Estimated by a model fitted to DFT

surrogate r²SCAN+rVV10 predicts that Zr(0001) on Zr2InN(0001) has a W_sep of 3.88 J m-2. surrogate r²SCAN+rVV10 predicts that CoPt(101) on BiF3(010) (remark: this method failed a lab check: work of separation) has a W_sep of 0.54 J m-2. surrogate r²SCAN+rVV10 gives MnPt(001) on LaOS(111) (remark: this method failed a lab check: work of separation) a W_sep of 1.63 J m-2. surrogate r²SCAN+rVV10 predicts that Pm-3m VIr3(111) on Cmcm ScGe(001) has a W_sep of 3.44 J m-2. surrogate r²SCAN+rVV10 predicts that t-ZrO2(101) on Rh2S3(100) has a W_sep of 0.74 J m-2. surrogate r²SCAN+rVV10 predicts that HfS2(0001) on Na2S(110) has a W_sep of 0.32 J m-2. surrogate r²SCAN+rVV10 gives MoC(11-20) on Ag(100) a W_sep of 2.59 J m-2. surrogate r²SCAN+rVV10 predicts that Fd-3m LuRh2(111) on P-3m1 ZrTe2(0001) has a W_sep of 1.69 J m-2. surrogate r²SCAN+rVV10 gives TaC(100) on PrAlO3(10-14) (remark: this method failed a lab check: work of separation) a W_sep of 1.1 J m-2. surrogate r²SCAN+rVV10 predicts that YPo(100) on ZrN(100) has a W_sep of 1.19 J m-2. surrogate r²SCAN+rVV10 gives P63mc Ru7B3(10-10) on P63/m Ti3Se4(10-10) a W_sep of 2.79 J m-2. surrogate r²SCAN+rVV10 gives WN(0001) on AgCoO2(0001) (remark: this method failed a lab check: work of separation) a W_sep of 3.04 J m-2. surrogate r²SCAN+rVV10 predicts that ZrSi(001) on Pd2Ge(11-21) has a W_sep of 2.96 J m-2. surrogate r²SCAN+rVV10 predicts that BaSnO3(100) on BiOBr(001) has a W_sep of 0.43 J m-2. surrogate r²SCAN+rVV10 predicts that ScAuSn(110) on LuNiSb(110) has a W_sep of 3.31 J m-2. surrogate r²SCAN+rVV10 gives SnO2(100) on ScN(100) a W_sep of 1.53 J m-2. surrogate r²SCAN+rVV10 gives PdSi(111) on Au(111) a W_sep of 2.32 J m-2. surrogate r²SCAN+rVV10 gives Cmcm Hf3AlN(001) on Fm-3m PbTe(100) (remark: this method failed a lab check: work of separation) a W_sep of 1.8 J m-2. surrogate r²SCAN+rVV10 gives TaN(11-20) (P-62m) on Ba2ZnO3(001) (remark: this method failed a lab check: work of separation) a W_sep of 1.89 J m-2. surrogate r²SCAN+rVV10 predicts that ZnRh2O4(111) on Ba4Ta2O9(0001) has a W_sep of 1.73 J m-2. surrogate r²SCAN+rVV10 predicts that NbIr3(100) on SrAgP(10-14) (remark: this method failed a lab check: work of separation) has a W_sep of 2.82 J m-2. surrogate r²SCAN+rVV10 predicts that MoGe2(101) on Ta2Te3(20-1) has a W_sep of 1.09 J m-2. surrogate r²SCAN+rVV10 gives PaAs(100) on monoclinic BiVO4(010) (remark: this method failed a lab check: work of separation) a W_sep of 2.04 J m-2. surrogate r²SCAN+rVV10 predicts that P4/mmm CoPt(001) on P6222 NbSi2(10-10) has a W_sep of 4.58 J m-2. surrogate r²SCAN+rVV10 predicts that Sr2TiO4(110) on SrZn2P2(10-11) has a W_sep of 0.65 J m-2. surrogate r²SCAN+rVV10 predicts that CaHCl(001) on Ca4Al6O13(100) has a W_sep of 0.52 J m-2. surrogate r²SCAN+rVV10 gives Ag2F(10-10) on La4Ti3O12(01-12) (remark: this method failed a lab check: work of separation) a W_sep of 1.37 J m-2. surrogate r²SCAN+rVV10 gives WSi2(001) on AgBr(100) (remark: this method failed a lab check: work of separation) a W_sep of 1.17 J m-2. surrogate r²SCAN+rVV10 predicts that Yb(111) on Ru(10-11) has a W_sep of 3.33 J m-2. surrogate r²SCAN+rVV10 predicts that P63/mmc Ti(0001) on Fm-3m Rh(100) has a W_sep of 6.57 J m-2. surrogate r²SCAN+rVV10 gives NiSi2(111) on Ag2SO4(001) (remark: this method failed a lab check: work of separation) a W_sep of 1.37 J m-2. surrogate r²SCAN+rVV10 gives NdMg2(111) on Na(111) a W_sep of 1.04 J m-2.